A fitted model's guesses for known or invented materials

Compound  Space group  Case  Functional  Remark  Result
Sb4Ca7Te13  P-1  -  ML-r2SCAN+rVV10  -  shear modulus 20 GPa
Sc7O3N4(2-1-13) slab  R3  -  ML-r²SCAN  -  surface energy 1.5 J/m²
amorphous Hf45Lu32La23 oxide  -  -  ML-r2SCAN with HSE06's shift  a learned potential made the glass; this method failed a lab check  predicted Tauc gap 5.4 eV
NaYbS2(01-15) slab  R-3m  -  ML-r2SCAN+rVV10  -  surface energy 0.7 J/m²
SrTiWO6  P-31c  at 300 K  ML-r²SCAN  -  isotopically pure lattice thermal conductivity 3.2 W/(m K)
Ba0.5Pb0.5Hf0.75Ti0.25O3/KTaO3 heterostructure, pseudomorphic on LaAlO3(001)  -  -  an ML model of a dielectric-dependent hybrid+SOC  this method failed a lab check  hole barrier from the first layer into the second 1.2 eV
AgIn2AsS2  I-4m2  In vacancy, in the growth that favours it most  ML-r2SCAN+rVV10 with HSE06 band edges  further charges may be stable  formation energy with Fermi level in mid gap 2.7 eV
a-Ge–Si–Sb–Se–S (25 at.% Ge, 42 at.% Si, 16 at.% Sb, 6 at.% Se and 11 at.% S)  -  -  ML-r2SCAN+D3  a learned potential made the glass  predicted gap without tail states 1.4 eV